Compound; Symmetry; Functional; Saturation magnetization [T]
Hf₂TaIr₅B₂; Cmme; ML-r2SCAN; 0.018